Estimates from a network trained on simulations for possibly hypothetical materials (not calculations).

Calculations on CuSmGe (space group Pnma) with ML-r²SCAN (remark: 4f levels left out) yield an estimated band gap of 0.00 eV.